Learned estimates of DFT results for possibly hypothetical materials (not calculations):

| compound | method | remark | density [g/cm³] |
|---|---|---|---|
| amorphous Sn44Se56 | ML-r2SCAN+rVV10 | a learned potential made the glass | 5.32 |
| amorphous 66.9Al2O3-30.5PbO-2.5Nb2O5 (mol%) | ML-r2SCAN+rVV10 | a learned potential made the glass | 4.44 |
| amorphous 69.5Ta2O5-30.5GeO2 (mol%) | ML-r2SCAN+rVV10 | a learned potential made the glass | 6.89 |
| amorphous 78.8SiO2-12.1P2O5-9.1B2O3 (mol%) | ML-r2SCAN+rVV10 | a learned potential made the glass | 2.24 |
| amorphous In45Sn30W15Mg10 oxide | ML-r2SCAN+rVV10 | a learned potential made the glass | 6.61 |
| amorphous 27.3Ga2O3-24.2In2O3-48.5GeO2 (mol%) | ML-r2SCAN+rVV10 | a learned potential made the glass | 5.50 |
| amorphous Ge6Se78Pb16 | ML-r2SCAN+rVV10 | a learned potential made the glass | 5.08 |
| a-P19Te34Se47 | ML-r2SCAN+rVV10 | a learned potential made the glass | 4.58 |
| amorphous 91.9TeO2-8.1Al2O3 (mol%) | ML-r2SCAN+rVV10 | a learned potential made the glass | 5.28 |
| amorphous Ge20As48Te17Se15 | ML-r2SCAN+rVV10 | a learned potential made the glass | 4.90 |
| a-B62Mg11Se27 | ML-r2SCAN+rVV10 | a learned potential made the glass | 3.68 |
| a-Zr0.81Ti0.19O0.428N1.048 | ML-r2SCAN+rVV10 | a learned potential made the glass | 5.38 |
| amorphous Al81Zr19 oxide | ML-r2SCAN+rVV10 | a learned potential made the glass | 3.72 |
| amorphous 66.7In2O3-24.6SnO2-8.8Al2O3 (mol%) | ML-r2SCAN+rVV10 | a learned potential made the glass | 6.56 |
| a-Ti0.57Hf0.26Y0.17O0.879N0.691 | ML-r2SCAN+rVV10 | a learned potential made the glass | 5.97 |
| amorphous 36.2La2O3-42.5HfO2-12.6Al2O3-8.7Ta2O5 (mol%) | ML-r2SCAN+rVV10 | a learned potential made the glass | 6.95 |
| amorphous Cu95B5 oxynitride with 15% N | ML-r2SCAN+rVV10 | a learned potential made the glass | 5.34 |
| amorphous S68Bi32 oxide | ML-r2SCAN+rVV10 | a learned potential made the glass | 4.70 |
| a-Ge22Se35S43 | ML-r2SCAN+rVV10 | a learned potential made the glass | 3.24 |
| a-Ge48Te24S28 | ML-r2SCAN+rVV10 | a learned potential made the glass | 4.58 |
| amorphous 52.9TiO2-32.2ZrO2-14.9Bi2O3 (mol%) | ML-r2SCAN+rVV10 | a learned potential made the glass | 5.87 |
| a-Sc0.54Si0.46O1.554N0.117 | ML-r2SCAN+rVV10 | a learned potential made the glass | 3.15 |
| amorphous Sb62Ga38 oxide | ML-r2SCAN+rVV10 | a learned potential made the glass | 5.71 |
| a-Hf0.92Sr0.08O0.805N0.743 | ML-r2SCAN+rVV10 | a learned potential made the glass | 9.55 |